Crystal; Symmetry; Functional; Result
CuIrPt10; Pm-3m; ML-r2SCAN meta-GGA; maximum phonon gap width Δω_max 0 cm-1
ZnGeP2(100) on top of Pd7Se2(10-1); -; ML-r2SCAN+rVV10; d_min (film–substrate) 2.2 angstrom
orthorhombic Y4SiS2; Cmcm, No. 63; ML-r2SCAN meta-GGA; stiffness matrix element C66 70 GPa
orthorhombic MgGe2Ru3Se4O5; P2_12_12_1, No. 19; ML-r2SCAN meta-GGA; E_coh 4.6 eV/atom